Machine-learning estimates, not calculations

When MoO2 (100) (P21/c) on NdGaO3 (110) (Pnma) is calculated with ML-predicted r2SCAN+rVV10 (remark: this method failed a lab check: work of separation), the work of interfacial separation is 1.85 J/m^2.
When Fd-3m YRh2(111) on P4/nmm CaHBr(001) is calculated with ML-predicted r2SCAN+rVV10 (remark: this method failed a lab check: work of separation), the work of interfacial separation is 0.67 J/m^2.
We ran ML-predicted r2SCAN+rVV10 on Ni (111) (Fm-3m) on BaPdS2 (110) (Cmcm) (remark: this method failed a lab check: work of separation) and found that its work of interfacial separation is 1.68 J/m^2.
When Al2O3 (11-23) (R-3c) on KSmS2 (10-11) (R-3m) is calculated with ML-predicted r2SCAN+rVV10, the work of interfacial separation is 1.06 J/m^2.
We ran ML-predicted r2SCAN+rVV10 on P-3m1 Ta2C(01-11) on F-43m AlP(100) (remark: this method failed a lab check: work of separation) and found that its work of interfacial separation is 2.56 J/m^2.
We ran ML-predicted r2SCAN+rVV10 on IrGe (011) (Pnma) on AcH2 (111) (Fm-3m) and found that its work of interfacial separation is 2.19 J/m^2.
We ran ML-predicted r2SCAN+rVV10 on WC (10-10) (P-6m2) on CuBS2 (110) (I-42d) (remark: this method failed a lab check: work of separation) and found that its work of interfacial separation is 1.44 J/m^2.
We ran ML-predicted r2SCAN+rVV10 on TiSi (001) (Pnma) on MoP (0001) (P-6m2) and found that its work of interfacial separation is 4.36 J/m^2.
We ran ML-predicted r2SCAN+rVV10 on Fm-3m ScS(100) on P4/mmm TiAl(101) and found that its work of interfacial separation is 1.68 J/m^2.
We ran ML-predicted r2SCAN+rVV10 on Ni (111) (Fm-3m) on InAs (110) (F-43m) (remark: this method failed a lab check: work of separation) and found that its work of interfacial separation is 2.06 J/m^2.
When Im-3m Li(110) on P63/mmc Dy(10-10) is calculated with ML-predicted r2SCAN+rVV10, the work of interfacial separation is 1.33 J/m^2.
When Pm-3m YAg(110) on Pnma HfSi(001) is calculated with ML-predicted r2SCAN+rVV10, the work of interfacial separation is 2.33 J/m^2.
We ran ML-predicted r2SCAN+rVV10 on In (101) (I4/mmm) on TaNi2 (112) (I4/mmm) and found that its work of interfacial separation is 2.91 J/m^2.
We ran ML-predicted r2SCAN+rVV10 on Zr (10-11) (P63/mmc) on NiS (10-11) (R3m) and found that its work of interfacial separation is 4.14 J/m^2.
When PbTe (100) (Fm-3m) on Ag2O (100) (Pn-3m) is calculated with ML-predicted r2SCAN+rVV10, the work of interfacial separation is 1.5 J/m^2.
When Cmcm FeAl6(001) on I4/m Ti5Se4(100) is calculated with ML-predicted r2SCAN+rVV10, the work of interfacial separation is 1.26 J/m^2.
We ran ML-predicted r2SCAN+rVV10 on Pd2Si (11-21) (P-62m) on Ir (111) (Fm-3m) and found that its work of interfacial separation is 4.16 J/m^2.
When P4132 Mo3Al2C(100) on Fm-3m PbS(100) is calculated with ML-predicted r2SCAN+rVV10 (remark: this method failed a lab check: work of separation), the work of interfacial separation is 1.78 J/m^2.
We ran ML-predicted r2SCAN+rVV10 on Ta6S (100) (C2/c) on Ti2O (0001) (P-3m1) and found that its work of interfacial separation is 4.08 J/m^2.
We ran ML-predicted r2SCAN+rVV10 on RbLuSe2 (0001) (R-3m) on KLaO2 (0001) (R-3m) and found that its work of interfacial separation is 0.96 J/m^2.
When SnO2 (110) (P42/mnm) on GeTe (100) (Fm-3m) is calculated with ML-predicted r2SCAN+rVV10, the work of interfacial separation is 1.17 J/m^2.
When AlInP2 (001) (P-4m2) [zincblende (100)] on SrBi2Ta2O9 (100) (Cmc21) is calculated with ML-predicted r2SCAN+rVV10, the work of interfacial separation is 1.33 J/m^2.
When CoPt (101) (P4/mmm) on LiPd (10-10) (P-6m2) is calculated with ML-predicted r2SCAN+rVV10, the work of interfacial separation is 3.25 J/m^2.
When ScNbO4 (010) (P2/c) on Ca2ZnN2 (001) (I4/mmm) is calculated with ML-predicted r2SCAN+rVV10, the work of interfacial separation is 1.5 J/m^2.